Values estimated by a neural network for materials that may not exist (not calculations).

formula & symmetry & system & method & remark & result \\
\hline
Cd3ZnTe4 & I-42m, no. 121 & In on the Cd site & an ML model of the study of a defect (r²SCAN+rVV10, against HSE06's band edges) & further charges may be stable & defect formation energy at mid-gap under the most favorable growth conditions 0.04 eV \\
Be2SnSiAs4 & I-4 & Fe on Sn's site & an ML model of the study of a defect (r²SCAN, against HSE06's band edges) & further charges may be stable & defect formation energy at mid-gap under the most favorable growth conditions 1.09 eV \\
Al5As3S3 & Pmm2, no. 25 & interstitial H, at the chemical potential limit most favorable to the defect & ML-r²SCAN with HSE06 band edges & further charges may be stable & formation energy with the Fermi level at midgap 1.15 eV \\
Ag3AsSe4 & Pmn21 & Ag vacancy, in the growth that favours it most & ML-r²SCAN with HSE06 band edges & further charges may be stable & formation energy with the Fermi level at midgap 0.31 eV \\
LaPS4 & I41/acd & F on S's site, in the growth that favours it most & ML-r²SCAN+rVV10 with HSE06 band edges & further charges may be stable & formation energy with the Fermi level at midgap 1.38 eV \\
C12H6N4 & C2/c & H vacancy, in the growth that favours it most & ML-r²SCAN with HSE06 band edges & further charges may be stable & formation energy with the Fermi level at midgap 1.77 eV \\
Mg3ZnO4 & P-43m, no. 215 & Ge on the Mg site, at the chemical potential limit most favorable to the defect & ML-r²SCAN with HSE06 band edges & further charges may be stable & formation energy with the Fermi level at midgap -0.35 eV \\
La3CuGeS7 & P63 & F on S's site, in the growth that favours it most & ML-r²SCAN with HSE06 band edges & further charges may be stable & formation energy with the Fermi level at midgap 1.28 eV \\
YNiBi & F-43m, no. 216 & interstitial F & an ML model of the study of a defect (r²SCAN, against HSE06's band edges) & further charges may be stable & defect formation energy at mid-gap under the most favorable growth conditions 1.71 eV \\
BaPbV2O7 & Pc, no. 7 & O vacancy, at the chemical potential limit most favorable to the defect & ML-r²SCAN with HSE06 band edges & further charges may be stable & formation energy with the Fermi level at midgap 0.14 eV \\
In2Se3 & Imm2, no. 44 & N on the Se site & an ML model of the study of a defect (r²SCAN+rVV10, against HSE06's band edges) & further charges may be stable & defect formation energy at mid-gap under the most favorable growth conditions 2.65 eV \\
BeZnSe2 & Cm, no. 8 & antisite Zn on the Se sublattice, at the chemical potential limit most favorable to the defect & ML-r²SCAN+rVV10 with HSE06 band edges & further charges may be stable & formation energy with the Fermi level at midgap 3.25 eV \\
ScAlO3 & Pnma, no. 62 & Zr on the Sc site, at the chemical potential limit most favorable to the defect & ML-r²SCAN with HSE06 band edges & further charges may be stable & formation energy with the Fermi level at midgap -0.70 eV \\
CuScO2 & P63/mmc & N on O's site, in the growth that favours it most & ML-r²SCAN with HSE06 band edges & further charges may be stable & formation energy with the Fermi level at midgap 3.14 eV \\
Ca2GeSe4 & Pnma, no. 62 & antisite Ca on the Ge sublattice, at the chemical potential limit most favorable to the defect & ML-r²SCAN with HSE06 band edges & further charges may be stable & formation energy with the Fermi level at midgap 2.30 eV \\
AlHfVO6 & Cm, no. 8 & interstitial vanadium, at the chemical potential limit most favorable to the defect & ML-r²SCAN with HSE06 band edges & further charges may be stable & formation energy with the Fermi level at midgap -0.54 eV \\